formula  symmetry  method  mean phonon frequency [1/cm]
CrDyO6Te  P-31c  ML-r2SCAN+U  396
CrGa2LuO6  R3  ML-r2SCAN+U  370
YV2  Fd-3m  ML-DFT-r2SCAN  151
Ba2Ga2Mn4O11  Cmmm  ML-r2SCAN+U  338
NaSe2Y  R-3m  ML-r2SCAN+rVV10  139
C2LaLiO6  Pmc21  ML-DFT-r2SCAN  557
O6Sr4Zn  R-3c  ML-r2SCAN+U  246
As3Ga6KMg4P6  P-1  ML-DFT-r2SCAN  209
CaCdP2Sr  Cmc21  ML-DFT-r2SCAN  169
BRh6Si2  P-62m  ML-DFT-r2SCAN  233
KH2AsO2  C2/c  ML-DFT-r2SCAN  645
EuFeSO6  P-31c  ML-r2SCAN+U  426
Fe4O11Sr4  Pnnm  ML-r2SCAN+U  299
Al2O13V4  P-1  ML-DFT-r2SCAN  440
SbAsSe5  Pca21  ML-r2SCAN+rVV10  134
K2CrCu2F8  P21/c  ML-r2SCAN+U  239